Pd16Si3 (C2/c)
functional: ML-r²SCAN, quasi-harmonic to first order
r²SCAN orientation-averaged coefficient of linear thermal expansion at 300 K: 12 ppm/°C

amorphous niobium-silicon-arsenic (48 at.% Nb, 20 at.% Si and 32 at.% As)
functional: ML-r²SCAN+rVV10
remark: a learned potential made the glass
Young modulus: 133 GPa

PdZr₂S₄ (Fd3̄m, no. 227)
functional: ML-r²SCAN
Drude plasma frequency: 0.8 eV

HfRu(100) (Pm3̄m)/RhSi₃P₄(100) (I4̄2m) interface
functional: ML-r²SCAN+rVV10
remark: this method failed a lab check
interfacial work of separation: 4.0 J/m2

H₇C₈O₁₀F₇ (P1, no. 1)
functional: ML-r²SCAN+rVV10
remark: without LO-TO splitting
ω_max(Γ): 3137 cm-1

Bi₃GaS₆ (P2₁/m, no. 11)
functional: ML-DD-RSH-CAM with spin-orbit coupling
estimated band gap Eg: 1.6 eV

CdSTe (81.25% Te)/Hg₀.₄₃₇₅Cd₀.₅Mg₀.₀₆₂₅Te (substrate: CdTe(001))
functional: ML-HSE06 + SOC
remark: this method failed a lab check
conduction band step from CdS₀.₁₈₇₅Te₀.₈₁₂₅ to Hg₀.₄₃₇₅Cd₀.₅Mg₀.₀₆₂₅Te: -0.3 eV

amorphous Nb-doped Lu₂O₃ (16 cation % Nb)
functional: ML-r²SCAN+rVV10
remark: a learned potential made the glass
mass density (ρ): 8.6 g/cm3

Ni₃Fe₈TeO₁₈ (P3, no. 143)
functional: ML-HSE06
high-frequency dielectric constant: 5.4

Ge in Pd at 550 K
functional: ML-r²SCAN
free energy of grain boundary segregation: -0.6 eV

La₃Pd₂Ag₂Ge₂Si₂ (Immm, no. 71)
functional: ML-r²SCAN
Drude plasma frequency: 2.8 eV

C₆H₁₁Cl₂N₃O₁₀ (P1̄, no. 2)
functional: ML-r²SCAN+rVV10
formation energy per atom: -0.4 eV/atom